# Machine-learning estimates

- CsRbSiO3 (C2/m, #12): ML-r2SCAN+rVV10 hole mass 10 m_e
- Sr5Zr15In3Bi10 (P3m1): ML-DFT (r2SCAN) resistivity at 300 K 84 μΩ cm
- Y3AlO6(101) surface (P-1, #2), from the bulk band edges: ML-hybrid DFT (HSE06) ionization potential 6.9 eV
- amorphous Dy0.7Y0.3O1.5 on monolayer WS2: ML-r2SCAN with hybrid band edges (remark: a learned potential made the glass; this method failed a lab check; 4f levels left out) electron barrier 3.0 eV
- H in Ru at 550 K: ML-DFT (r2SCAN) free energy of segregation to grain boundaries -0.5 eV
- C12H8Br2IrN4(010) surface (Pnnm, #58), from the bulk band edges: ML-hybrid DFT (HSE06) ionization potential 6.4 eV
- In0.25Ga0.75As/Al0.125Ga0.875As0.625Sb0.375 heterostructure, strained to GaSb (001): ML-HSE06 + SOC (remark: this method failed a lab check) electron barrier from the first layer into the second 0.4 eV
- SrLu2O4 (Pnma, #62), neutral oxygen vacancy, oxygen-rich environment: ML-DFT (r2SCAN) formation energy 7.2 eV
- ZrO2 with a Ti3Lu overlayer: ML-DFT (r2SCAN) (remark: a learned potential made the glass; this method failed a lab check) effective work function 3.6 eV
- HfTa2Mn2Al2C3 (P6_3/mmc, #194): ML-DFT (r2SCAN) predicted band gap 0.0 eV
- Mg6Fe2Zn (Pnma, #62): ML-DFT (r2SCAN) formation energy 0.1 eV per atom
- BaSi on AlSb(110): ML-r2SCAN with HSE06 band edges (remark: this method failed a lab check) electron barrier 0.8 eV
- Ga2AsP (001) covered by TaPt3: ML-r2SCAN with HSE06 band edges (remark: this method failed a lab check) electron barrier 1.0 eV
- Na6Mo3Se2O18 (P3_121, #152): ML-DFT (r2SCAN) static dielectric constant 8
- Fe55Co31Zr6B8 glass (at.%): ML-DFT (r2SCAN) (remark: a learned potential made the glass; the modulus is about 15% above a fully relaxed glass's) Young's modulus 149 GPa
- La4Zn6In3Fe2RhO21 (Cc, #9): ML-r2SCAN+U mean electron effective mass 8 electron masses
- AlP(100) surface (F-43m, #216), from the bulk band edges: ML-hybrid DFT (HSE06) ionization potential 6.0 eV
- amorphous Si6Sb7Te78Se9 (at.%): ML-r2SCAN+rVV10 (remark: a learned potential made the glass) formation energy 0.1 eV/atom
- amorphous Ga29Sb19Te52: ML-r2SCAN+D3 (remark: a learned potential made the glass) formation energy -0.2 eV/atom
- P0.9B0.1O2.4 on a GaN substrate: ML-r2SCAN with hybrid band edges (remark: a learned potential made the glass; this method failed a lab check) electron barrier 4.9 eV
- Rb12Nb3AlPd2(311) surface (F-43m, #216): ML-DFT (r2SCAN) work function 2.1 eV
- BeMgGe2As4 (I-42m), In on Ge's site: an ML model of the study of a defect (r2SCAN, against HSE06's band edges) (remark: further charges may be stable) defect's formation energy in mid-gap, under the growth that favours it 0.6 eV
- Sc3Zn6Co2Ni10Au3 (P-1), neutral Au vacancy, Au-rich: ML-DFT (r2SCAN) formation energy 1.1 eV
- CsCl-type TiRe (100)/rhombohedral LaAlO3 (10-14), coincidence cell 2: ML-r2SCAN+rVV10 with HSE06 band edges (remark: this method failed a lab check) electron barrier 1.2 eV
- Sm2ZnPbCO8 (P6_3/mcm, #193): ML-DFT (r2SCAN) shear modulus 43 GPa
- amorphous Ti62B38 oxide: ML-r2SCAN+rVV10 (remark: a learned potential made the glass) Young's modulus 89 GPa
- Ta3Zn4Mo3SeN (P4_132, #213), neutral nitrogen vacancy, nitrogen-rich environment: ML-DFT (r2SCAN) formation energy 2.9 eV
- amorphous P0.59Hf0.25B0.16O1.18N0.69: ML-DFT (r2SCAN) (remark: a learned potential made the glass) static dielectric constant 8
- Im-3m Li(100) on Pmn21 Cu2HgSiS4(010): ML-r2SCAN+rVV10 with HSE06 band edges (remark: this method failed a lab check) electron barrier 0.4 eV
- amorphous (SiO2)0.857(Ta2O5)0.143: ML-DFT (r2SCAN) (remark: a learned potential made the glass) formation energy -2.9 eV/atom
- Ta2AuZn (P-1, #2), neutral zinc vacancy, zinc-rich environment: ML-DFT (r2SCAN) formation energy 1.8 eV
- Pr3ScAg6Ge10Pd2 (R3, #146): ML-DFT (r2SCAN) (remark: 4f levels left out) predicted band gap 0.0 eV